Na2PtH6 [Fm-3m], Na vacancy by ML-r2SCAN with HSE06 band edges (remark: further charges may be stable) → transition level above valence band (0/-1) 1.64 eV